Read every value below as a machine-learned estimate of what the stated method would give, not as a calculation or measurement. Some random noise has been added.

Going by ML-r2SCAN, the work of separation (relaxed separated slabs minus the joined interface, per unit area, with the impurity on its preferred side) for VN(001) coated with CuPd(110), with 2.7 titanium atoms per square nanometre at the boundary (remark: not checked against measurements) should be about 1.41 J m⁻².
The ML-HSE06 data give the cumulative binding energy for a vacancy decorated with one Sn and three Be on adjacent substitutional sites in α-Ge (remark: all defects neutral) as 2.4 eV.
Method: ML-r2SCAN; property: film-substrate work of separation (including relaxation, with the impurity remaining on the surface where it is more stable); structure: a layer of Pd(001) on a substrate of YOF(0001) with a sheet density of 4.0e14 boron atoms per cm² sandwiched between them (remark: not checked against measurements); value: 0.3 J m⁻².
Estimated dopant segregation energy (positive if the dopant prefers the semiconductor interior to every interface site) for a single bismuth atom replacing Si at the interface that Si(001) forms with VN (remark: an idealized interface) (ML-r2SCAN): -1.2 eV.
The entry for Ca on Ge's site next to Cr on Ge's site in zinc-blende SiGe (F-43m, an ordered alloy) records the ML-HSE06 pairing energy (neutral pair from neutral constituents, positive means attraction) as about 1.0 eV.
